Source of all values: a machine-learned model estimating the named method's output, not calculations or measurements. Some random noise has been added.

The ML-predicted r²SCAN data give the separation energy per unit area (after relaxation, impurity kept on the side that minimizes the energy) for B-terminated NbB2 (0001) (aluminium diboride structure) covered first with an amount of fluorine equivalent to 1.12 ML and then with Pb (001) (remark: not checked against measurements) as about 0.34 J/m2.
Within ML-predicted HSE06, the E_bind for neutral defects (positive = bound) for a vacancy of Ga next to Ca on Ga's site in CuAu-I ordered InGaAs2 (P-4m2, an ordered alloy) comes to 1.8 eV.
Our ML-predicted r²SCAN estimate of the interface segregation energy (referenced to the dopant inside the semiconductor, negative if the best interface site attracts it) for the HfMo2 (relaxed from COD 1522747)/Si (110) heterointerface hosting chlorine at an interstitial site (remark: an idealized interface) is -4.2 eV.
As for the Fe (110)/ZnF2 (110) (rutile structure) junction incorporating chlorine at a dose of 4.8e14 cm^-2 (remark: this method failed a lab check: a work of adhesion's change between two substrates), the work of separation after relaxation with ML-predicted r2SCAN+rVV10 comes out at 0.6 J/m2.
The ML-predicted HSE06 binding energy (positive if they attract) (between neutral defects) for a vacancy of Ge next to interstitial Na in alpha-quartz GeO2 (P3121) is about 5.1 eV.
Using ML-predicted HSE06, we find that the association energy for neutral pair from neutral constituents (> 0 is attractive) for a Pd interstitial complexed with a Li interstitial in 4H-CSi is about 2.08 eV.
The ML-predicted r²SCAN value of the interfacial work of separation for Pt (111) on ZrO2 (210) (polar orthorhombic hafnia structure) with boron at a coverage of 1 ML between them (remark: not checked against measurements) is 1.8 J/m2.
As for the nearest-neighbour configuration of the aluminum adatom and an adsorbed gold atom in 1L-MoSe2, the pair binding energy (neutral charge states, negative if unbound) with ML-predicted HSE06 comes out at 2.7 eV.
If ML-predicted HSE06 is used for Cl on O's site next to Si on Ge's site in rutile GeO2 (P42/mnm), the resulting binding energy (positive if they attract) (between neutral defects) is 1.0 eV.
Applied to the interface between Ag (111) and SnO2 (100) (rutile structure) containing 9.2 atoms of carbon per square nanometre (remark: this method failed a lab check: a work of adhesion's change between two substrates), ML-predicted r2SCAN+rVV10 gives the relaxed work of separation (cost per unit area of detaching the film, with the impurity on the more favourable face) as 0.6 J/m2.
Within ML-predicted r²SCAN, the segregation energy (negative when the best interface site is more stable than a site inside the semiconductor) for the Fe_i defect at the interface that Ge (001) forms with Re (remark: an idealized interface) comes to -3.3 eV.
For the titanium interstitial at the interface of Zr5Ge3 on SiGe (110) (remark: an idealized interface), we find the ML-predicted r²SCAN best-site segregation energy (interface minus semiconductor interior) to be about -1.7 eV.
The ML-predicted r²SCAN prediction for the best-site segregation energy of one bismuth atom in place of a host Ge atom at the plane of contact between Ni3Si (Cu3Au type) and Ge (111) (remark: an idealized interface) is about -1.1 eV.
